{"formula": "Pb₃Sc₂O₅F₂", "sg": "I4/mmm, no. 139", "xc": "ML-r2SCAN", "r2SCAN gap without the coupling [eV]": 2.62}
{"formula": "Pr₂YMg₃Cu₃S₉", "sg": "Pnma, no. 62", "xc": "ML-r2SCAN", "bulk over shear modulus": 1.91}
{"formula": "Y3HfAl8", "sg": "P3m1", "xc": "ML-r2SCAN", "reflectance (650 nm) [%]": 56.2}
{"formula": "LiBr(110) deposited on BaS(100)", "xc": "ML-r2SCAN+rVV10 with HSE06 band edges", "conduction offset (film less substrate) [eV]": 1.86}
{"formula": "Y9Sc6Te2Se", "sg": "Pmmm", "xc": "ML-r2SCAN+rVV10", "cohesive energy with spin-orbit coupling [eV/atom]": 4.49}
{"formula": "Mg7NiMn6O14", "sg": "R-3", "xc": "ML-r2SCAN+U", "electron mass (along c) [m_e]": 2.59}
{"formula": "Rb₂KAu₃Sn₂", "sg": "R3̄m, no. 166", "xc": "ML-r2SCAN+rVV10 shifted to the HSE06 gap", "birefringence at long wavelengths": 0.149}
{"formula": "ScYO₂Cl₂", "sg": "P4mm, no. 99", "xc": "ML-r2SCAN+SOC", "conduction spin splitting coefficient α [eV Å]": 0.0821}
{"formula": "B₁₇H₁₂Br₂Se₅", "sg": "P1̄, no. 2", "xc": "ML-r2SCAN+rVV10", "volume [Å³/atom]": 13.4}
{"formula": "CsV₃As₂P₄I₂O₂₁", "sg": "P2₁/c, no. 14", "xc": "ML-r2SCAN+U", "predicted least direct gap slope with log volume [eV]": -0.07}
{"formula": "Sc₃MgCu₄", "sg": "R3̄m, no. 166", "xc": "ML-r2SCAN", "interband ε2 (5 eV)": 8.6}
{"formula": "FeSi₁₆C₁₅", "sg": "Cm, no. 8", "case": "temp. 300 K", "xc": "ML-r2SCAN", "isochoric heat capacity [MJ/(m³ K)]": 2.19}